Predictions of a model fitted to DFT for possibly hypothetical materials:

When the (001) surface of Sr6Sb4P2O21 (P-1) (from the bulk band edges) is calculated with ML-DFT-r2SCAN, the ionisation energy is 5.68 eV.

We ran ML-DFT-r2SCAN on the (001) surface plane of triclinic Ba(SbF6)F (P-1) (from the bulk band edges) and found that its ionisation energy is 9.78 eV.